Learned estimates of DFT results for materials that may not exist

Calculations on amorphous Sn$_{0.81}$Ga$_{0.12}$Zr$_{0.07}$O$_{1.94}$ with ML-r2SCAN+rVV10 (remark: a learned potential made the glass) yield a modulus of elasticity in tension of 130 GPa. Calculations on amorphous In83Al9Bi8 oxide with ML-r2SCAN+rVV10 (remark: a learned potential made the glass) yield a modulus of elasticity in tension of 102 GPa. Calculations on amorphous Si64Y27B9 oxynitride with 65% N with ML-r2SCAN+rVV10 (remark: a learned potential made the glass) yield a modulus of elasticity in tension of 147 GPa. With ML-r2SCAN+rVV10, we obtain for amorphous W (3.365 g/cc) (remark: a learned potential made the glass) a modulus of elasticity in tension of 482 GPa. With ML-r2SCAN+rVV10, we obtain for amorphous ZrAlO$_x$N$_y$ (Zr:Al = 57:43, O:N = 51:49) (remark: a learned potential made the glass) a modulus of elasticity in tension of 157 GPa. Calculations on amorphous Ta$_{0.89}$Nb$_{0.11}$O$_{2.5}$ with ML-r2SCAN+rVV10 (remark: a learned potential made the glass) yield a modulus of elasticity in tension of 89 GPa. Calculations on amorphous Si–C–H (74 at.% Si, 21 at.% C and 5 at.% H, 2.190 g/cc) with ML-r2SCAN+rVV10 (remark: a learned potential made the glass) yield a modulus of elasticity in tension of 115 GPa. With ML-r2SCAN+rVV10, we obtain for amorphous Si50Zr41Ti9 oxynitride with 47% N (remark: a learned potential made the glass) a modulus of elasticity in tension of 143 GPa. Calculations on amorphous Ni$_{88}$Si$_{12}$ (2.052 g/cc) with ML-r2SCAN+rVV10 (remark: a learned potential made the glass) yield a modulus of elasticity in tension of 134 GPa. With ML-r2SCAN+rVV10, we obtain for amorphous P$_{10}$Sb$_{13}$Se$_{17}$Te$_{60}$ (remark: a learned potential made the glass) a modulus of elasticity in tension of 19.3 GPa. With ML-r2SCAN+rVV10, we obtain for amorphous Ge24As5Te55Se16 (remark: a learned potential made the glass) a modulus of elasticity in tension of 19.0 GPa. Calculations on amorphous Al$_{0.55}$P$_{0.25}$B$_{0.14}$Ca$_{0.06}$O$_{1.72}$ with ML-r2SCAN+rVV10 (remark: a learned potential made the glass) yield a modulus of elasticity in tension of 84 GPa.